About these data: all values are estimated by a machine-learned model of the named method and are neither calculated nor measured. Some random noise has been added.

Modelling an extra S atom between lattice sites in the interfacial region of Eu/Si(001) (remark: an idealized interface) with ML-r2SCAN, one finds that the segregation energy (final minus initial energy as the dopant leaves the semiconductor interior for the best interface site) is -6.0 eV.
Entry for an extra Pt atom between lattice sites at an interface site in the Sb/Ge(001) stack (remark: an idealized interface): ML-r2SCAN segregation energy (final minus initial energy as the dopant leaves the semiconductor interior for the best interface site) = -2.08 eV.
Method: ML-r2SCAN; property: segregation energy (negative when the best interface site is more stable than a site inside the semiconductor); structure: Mg substituting for Si placed at the Ga-on-Si(111) interface (remark: an idealized interface); value: -1.4 eV.
Our ML-r2SCAN estimate of the segregation energy (energy change on moving the dopant from inside the semiconductor to its most stable interface site) for Al substituting for Si at the Si(001) face beneath a layer of Zr5Te4 (relaxed from COD 8101423) (remark: an idealized interface) is -1.4 eV.
ML-r2SCAN predicts the bulk-to-interface segregation energy for Na at an interstitial site at the plane of contact between Re (hcp) and Si(111) (remark: an idealized interface) to be 0.3 eV.
Entry for an interstitial Na atom at the interface that SiGe(001) forms with ScGa2 (remark: an idealized interface): ML-r2SCAN dopant segregation energy = about -1.4 eV.
For C on the Si sublattice where NiSi2 meets Si(110) (remark: an idealized interface), we find the ML-r2SCAN dopant segregation energy (positive if the dopant prefers the semiconductor interior to every interface site) to be -0.04 eV.
Based on ML-r2SCAN, the interface segregation energy (referenced to the dopant inside the semiconductor, negative if the best interface site attracts it) for the amorphous ErLaO3/Si(001) heterointerface hosting the Te_Si substitutional defect (remark: an idealized interface; a learned potential made the glass) is estimated at -1.5 eV.
We consider an interface between IrSn2 and SiGe(001) containing a substitutional Sb atom (remark: an idealized interface), for which the ML-r2SCAN interfacial segregation energy is about -0.6 eV.
Note that the ML-r2SCAN dopant segregation energy (best interface site relative to the semiconductor interior, negative if the interface is preferred) for one Ru atom in an interstitial position at the plane of contact between Os (hcp) and Si(111) (remark: an idealized interface) is -2.40 eV.
In this work, the segregation energy for As substituting for Si at the junction of Rh and SiGe(001) (remark: an idealized interface) at the ML-r2SCAN level is -1.22 eV.
The value we adopt for the ML-r2SCAN best-site segregation energy (interface minus semiconductor interior) of Na at an interstitial site at the boundary between SiGe(110) and a film of LaSi2 (remark: an idealized interface) is -1.7 eV.
What does ML-r2SCAN give for the segregation energy (best interface site versus semiconductor bulk, negative values favour pile-up) of the F interstitial at the VNi2/Ge(001) interface (remark: an idealized interface)? -1.22 eV.
